A fitted model's guesses for possibly hypothetical materials (not first-principles results)

Formula, Symmetry, Method, C33 [GPa]
orthorhombic NiAg2Pd4PtSe4, Fddd, ML-r2SCAN meta-GGA, 142